Calculated results with some random noise added

When Lu at the Hf position in hafnium oxide (Pca2_1) is calculated with approximate HSE (remark: the host may rearrange around Lu_Hf(+1)), the transition level above valence band (+1/0) is 0.43 eV.
When P on Si's site next to a vacancy of Si in zinc-blende SiGe (F-43m) (an ordered alloy) is calculated with approximate HSE (remark: P_Si–v_Si(-2) can rearrange into a lower defect; P_Si–v_Si(-3) can rearrange into a lower defect; P_Si–v_Si can rearrange into a lower defect), the transition level above valence band (-2/-3) is 1.42 eV.
When Fe at the Al position in wurtzite aluminum nitride is calculated with approximate HSE, the transition level above valence band (+1/0) is -0.13 eV.
We ran approximate HSE on a Cl–Si defect pair (Cl_C–Si_C) in 4H-silicon carbide (P6_3mc) and found that its transition level above valence band (+3/+2) is 1.75 eV.
When a Mn–Sn defect pair (Mn_Ga–Sn_Ga) in wurtzite gallium nitride is calculated with approximate HSE, the transition level above valence band (+1/0) is 1.59 eV.